Approximate values: calculated results with some random noise added.

System: HfSeS on PdSe2; functional: approximate r2SCAN+rVV10 with HSE06 band edges; conduction band step from PdSe2 to HfSeS: -0.60 eV.
The conduction band step from BiTeCl to WSi2N4 for a WSi2N4/BiTeCl heterobilayer (remark: unreliable, as it has next to no gap), according to approximate r2SCAN+rVV10 with HSE06 band edges, is about 2.3 eV.
For a system consisting of a WTe2/PtTeSe heterobilayer, the approximate r2SCAN+rVV10 with HSE06 band edges conduction band step from PtTeSe to WTe2 is about 1.0 eV.
The conduction band step from SnSe2 to WSi2N4 for a WSi2N4/SnSe2 heterobilayer (remark: unreliable, as it has next to no gap), according to approximate r2SCAN+rVV10 with HSE06 band edges, is about 2.04 eV.
Turning to a PtSe2/MoTe2 heterobilayer, the approximate r2SCAN+rVV10 with HSE06 band edges conduction band step from MoTe2 to PtSe2 amounts to -0.08 eV.
For reference, the approximate r2SCAN+rVV10 with HSE06 band edges conduction band step from MoSi2N4 to ZrNI for a ZrNI/MoSi2N4 heterobilayer is about -0.65 eV.
When HfNCl on BiITe is treated with approximate r2SCAN+rVV10 with HSE06 band edges, the conduction band step from BiITe to HfNCl is about 0.48 eV.
This section concerns a MoSTe/PtSeTe heterobilayer, whose conduction band step from PtSeTe to MoSTe in approximate r2SCAN+rVV10 with HSE06 band edges is -0.1 eV.
Q: What is the approximate r2SCAN+rVV10 with HSE06 band edges conduction band step from MoTe2 to WSeS for a WSeS/MoTe2 heterobilayer? A: about -0.63 eV.
With the approximate r2SCAN+rVV10 with HSE06 band edges functional, the conduction band step from SnSe2 to arsenene for an arsenene/SnSe2 heterobilayer works out to about 1.25 eV.
For MgI2 on HfS2, the conduction band step from HfS2 to MgI2 at the approximate r2SCAN+rVV10 with HSE06 band edges level of theory is about 2.2 eV.
